| compound | theory | remark | valence band step from the second layer to the first layer [eV] |
|---|---|---|---|
| LaAl0.25Y0.75O3/Ba0.5Pb0.5HfO3 heterostructure, pseudomorphic on La0.5Bi0.5InO3(001) | an ML model of a dielectric-dependent hybrid with spin–orbit coupling | this method failed a lab check | -0.36 |
| β-In0.5Ga1.5O3/β-Al0.25Ga1.75O3 on β-Ga2O3(−201) | an ML model of a dielectric-dependent hybrid with spin–orbit coupling | this method failed a lab check | 0.33 |
| β-Al1.5In0.25Ga0.25O3/β-AlGaO3 heterostructure, pseudomorphic on β-Al0.75In0.25GaO3(−201) | an ML model of a dielectric-dependent hybrid with spin–orbit coupling | this method failed a lab check | 0.01 |
| LaScO3/LaAl0.5Sc0.5O3 on BaTiO3(001) | an ML model of a dielectric-dependent hybrid with spin–orbit coupling | this method failed a lab check | 0.00 |
| La0.5Y0.5InO3/BaSnO3 on PrScO3(001) | an ML model of a dielectric-dependent hybrid with spin–orbit coupling | this method failed a lab check | 0.74 |
| SrZr0.5Ti0.5O3/La0.5Y0.5ScO3 heterostructure, pseudomorphic on NdScO3(001) | an ML model of a dielectric-dependent hybrid with spin–orbit coupling | this method failed a lab check | -0.14 |
| PbHf0.75Ti0.25O3/Sr0.5Pb0.5SnO3 heterostructure, pseudomorphic on La0.5Bi0.5Ga0.25Sc0.75O3(001) | an ML model of a dielectric-dependent hybrid with spin–orbit coupling | this method failed a lab check | 0.39 |
| La0.5Bi0.5InO3/PbHfO3 heterostructure, pseudomorphic on BiGaO3(001) | an ML model of a dielectric-dependent hybrid with spin–orbit coupling | this method failed a lab check | -0.04 |
| β-AlIn0.25Ga0.75O3/β-Al1.25In0.25Ga0.5O3 on β-Al1.5Ga0.5O3(−201) | an ML model of a dielectric-dependent hybrid with spin–orbit coupling | this method failed a lab check | 0.07 |
| PbSnO3/CaHfO3 on Y0.5Bi0.5ScO3(001) | an ML model of a dielectric-dependent hybrid with spin–orbit coupling | this method failed a lab check | 0.87 |
| β-Al1.5In0.5O3/β-Ga2O3 heterostructure, pseudomorphic on β-Al0.25In0.25Ga1.5O3(010) | an ML model of a dielectric-dependent hybrid with spin–orbit coupling | this method failed a lab check | -0.26 |
| SrTiO3/BiGaO3 heterostructure, pseudomorphic on LaScO3(001) | an ML model of a dielectric-dependent hybrid with spin–orbit coupling | this method failed a lab check | -0.49 |
| LaIn0.25Lu0.75O3/PbTiO3 heterostructure, pseudomorphic on PrScO3(001) | an ML model of a dielectric-dependent hybrid with spin–orbit coupling | this method failed a lab check | -0.71 |
| CaSnO3/NaSbO3 heterostructure, pseudomorphic on SrSnO3(001) | an ML model of a dielectric-dependent hybrid with spin–orbit coupling | this method failed a lab check | -0.16 |
| β-Al0.5In0.25Ga1.25O3/β-Al1.25In0.25Ga0.5O3 on β-Al1.5Ga0.5O3(010) | an ML model of a dielectric-dependent hybrid with spin–orbit coupling | this method failed a lab check | 0.29 |
| LaScO3/BiAl0.25Sc0.75O3 on SrTiO3(001) | an ML model of a dielectric-dependent hybrid with spin–orbit coupling | this method failed a lab check | -0.97 |
| LaGa0.5Sc0.5O3/LaScO3 heterostructure, pseudomorphic on AgNbO3(001) | an ML model of a dielectric-dependent hybrid with spin–orbit coupling | this method failed a lab check | -0.09 |
| β-Ga2O3/β-Al1.5Ga0.5O3 heterostructure, pseudomorphic on β-Ga2O3(−201) | an ML model of a dielectric-dependent hybrid with spin–orbit coupling | this method failed a lab check | 0.36 |
| β-Al1.25In0.25Ga0.5O3/β-Al1.25Ga0.75O3 heterostructure, pseudomorphic on β-In0.5Ga1.5O3(001) | an ML model of a dielectric-dependent hybrid with spin–orbit coupling | this method failed a lab check | -0.01 |
| LaScO3/SrHfO3 heterostructure, pseudomorphic on Sr0.5Ca0.5Zr0.75Ti0.25O3(001) | an ML model of a dielectric-dependent hybrid with spin–orbit coupling | this method failed a lab check | 0.55 |
| β-Al0.75Ga1.25O3/β-Al0.5In0.25Ga1.25O3 heterostructure, pseudomorphic on β-AlIn0.25Ga0.75O3(010) | an ML model of a dielectric-dependent hybrid with spin–orbit coupling | this method failed a lab check | -0.09 |
| Ca0.5Pb0.5ZrO3/Ba0.5Sr0.5Zr0.75Hf0.25O3 heterostructure, pseudomorphic on Ba0.5Pb0.5HfO3(001) | an ML model of a dielectric-dependent hybrid with spin–orbit coupling | this method failed a lab check | 1.32 |
| LaScO3/KTaO3 heterostructure, pseudomorphic on BaZr0.5Sn0.5O3(001) | an ML model of a dielectric-dependent hybrid with spin–orbit coupling | this method failed a lab check | -0.15 |
| β-Al0.5Ga1.5O3/β-Al0.75In0.5Ga0.75O3 heterostructure, pseudomorphic on β-Al1.25Ga0.75O3(−201) | an ML model of a dielectric-dependent hybrid with spin–orbit coupling | this method failed a lab check | -0.41 |